These calculated values have been blurred a little, so none is exact.

The table lists the approximate r2SCAN with HSE06 band edges p-type barrier height for TiRu on SiGe(110) (remark: this method failed its lab check) as 0.5 eV.
For Ga on Mg's site next to Na on Mg's site in MgO (Fm-3m), the pair binding energy for Ga_Mg[+] + Na_Mg[-] → (Ga_Mg-Na_Mg)[0] (> 0 is attractive) at the approximate DFT (r2SCAN) level of theory is 0.3 eV.
When GeBi2Te4 on BiTeCl (remark: unreliable, as it has next to no gap) is treated with approximate r2SCAN+rVV10 with HSE06 band edges, the Ec(GeBi2Te4) - Ec(BiTeCl) is 0.58 eV.
The approximate DFT (r2SCAN) prediction for the upper-bound estimate of the three-dimensional migration energy barrier of the Be–vacancy pair moving on the Ga sublattice in gallium sesquioxide (C2/m, monoclinic, β-phase, net charge -4) (remark: The guest and the vacancy have formal charges of one sign, so they may repel, and be kept together only by the definition) is 1.91 eV.
Approximate DFT (r2SCAN) work of separation with slabs frozen at the interface geometry for TaZr on amorphous Al2O3 (remark: a learned potential made the glass): 3.76 J m-2.
The approximate r2SCAN (VASP, relaxed, k points: 4) value of the E_seg (bulk → site) for the Ge-site P impurity in the a-Ti0.50(Si,Ge)0.50 contact layer on Si0.5Ge0.5 (sample 10, site 11, coordination shell: 6 Ti, 2 Si) is about -1.58 eV.
In the approximate r2SCAN+rVV10 description of the hexagonal RhTe(10-10)/hexagonal Nb2AlC(0001) interface, the work of separation is 3.4 J m-2.
